Formula; Space group; Method; K/G
La2CuIn3; R-3m, rhombohedral; ML-DFT (r2SCAN); 1.82